Estimated by a model fitted to DFT

compound	method	work of separation [J/m²]
tetragonal AlInAs2(100) [zincblende (110)]/mullite-type Bi2Al4O9(100) interface	surrogate r²SCAN+rVV10	1.35
chalcopyrite MgGeP2(110)/cubic GaN(110) interface	surrogate r²SCAN+rVV10	1.42
tetragonal BaWO4(101)/SiC(110) [F-43m] interface	surrogate r²SCAN+rVV10	0.7
tetragonal YSi2(001)/α-Ga(001) interface	surrogate r²SCAN+rVV10	1.45
Fm-3m Ir(110) on Fm-3m TaN(100)	surrogate r²SCAN+rVV10	4.28
cubic SrTl(100)/cubic Ir(100) interface	surrogate r²SCAN+rVV10	3.39
orthorhombic PdGe(011)/hexagonal WC(10-11) interface	surrogate r²SCAN+rVV10	2.94
cubic TaN(100)/tetragonal Mo2N(101) interface	surrogate r²SCAN+rVV10	3.92